ML estimates for known or invented materials

Q: What does ML-r2SCAN+rVV10 give for P4_12_12 MgAs4(100) on a F-43m AlP(110) substrate (remark: this method failed a lab check)?
A: The work of separation is 0.70 J/m².

Q: What does ML-r2SCAN give for CsSnAsSe2S3 [P-1]?
A: The formation energy is -0.61 eV/atom.

Q: What does ML-r2SCAN with hybrid band edges give for amorphous TiBaO3 on Ge7Sn (remark: a learned potential made the glass; this method failed a lab check)?
A: The electron barrier is 2.85 eV.

Task: estimate the ML-r2SCAN with HSE06 band edges result for Zr on Sn's site in Pb2ZrSnO6 [P4mm] (in the growth that favours it most) (remark: further charges may be stable).
Answer: formation energy with Fermi level in mid gap -0.01 eV

Q: What does ML-r2SCAN give for a (20-21) slab of Ta3SnN2 (tantalum tin nitride) [No. 194]?
A: The surface energy is 1.22 J/m2.

Q: What does ML-r2SCAN with HSE06 band edges give for the Rb_i defect in strontium fluoride [No. 225] (under the most favorable growth conditions for the defect) (remark: further charges may be stable)?
A: The formation energy with Fermi level in mid gap is -0.16 eV.

Task: estimate the ML-r2SCAN+rVV10 result for Fm-3m SrF2(110) on a Cmcm TlI(010) substrate, lattice match 3 (remark: this method failed a lab check).
Answer: work of separation 0.34 J/m²

Task: estimate the ML-r2SCAN result for the Fe-Ni-Cu compound Fe3NiCu12 [No. 123].
Answer: plasma frequency 5.14 eV

Q: What does ML-r2SCAN give for Sc4Pt2GeSi [Pm]?
A: The shear modulus is 51 GPa.

Task: estimate the ML-r2SCAN+rVV10 result for the AuIn2(111)–single-layer WSSe (S side down) interface.
Answer: unrelaxed work of separation 0.42 J/m²

Task: estimate the ML-r2SCAN+rVV10 with HSE06 band edges result for the Ru(10-10)–single-layer Sb2Te3 interface (remark: this method failed a lab check).
Answer: electron barrier -0.13 eV

Q: What does ML-HSE06 give for Na5Re6Ru4O10F30 [No. 12]?
A: The estimated band gap is 0.36 eV.